Machine-learning estimates, not calculations

| Crystal | Method | Remark | Work of separation W_sep [J m⁻²] |
|---|---|---|---|
| film of Ir(100) on Co2FeGa(100) | ML-predicted r2SCAN+rVV10 | - | 6 |
| film of BaSe3(100) on AlSb(111)B | ML-predicted r2SCAN+rVV10 | - | 1.3 |
| film of PdCoO2(01-12) on Ni3N(10-11) | ML-predicted r2SCAN+rVV10 | - | 2.6 |
| film of Cr2AlC(0001) on IrF3(10-14) | ML-predicted r2SCAN+rVV10 | this method failed a lab check: work of separation | 4.2 |